At the ML-DFT-r2SCAN level, amorphous Al40Si35Be25 oxide (remark: a learned potential made the glass) shows a formation energy of -3.00 eV/atom. According to ML-DFT-r2SCAN, amorphous La71Si25Y4 oxynitride with 20% N (remark: a learned potential made the glass) has a formation energy of -3.01 eV/atom. According to ML-DFT-r2SCAN, a-Si0.9La0.1O1.54N0.27 (remark: a learned potential made the glass) has a formation energy of -2.65 eV/atom. According to ML-DFT-r2SCAN, amorphous Al67Si33 oxynitride with 8% N (remark: a learned potential made the glass) has a formation energy of -2.87 eV/atom.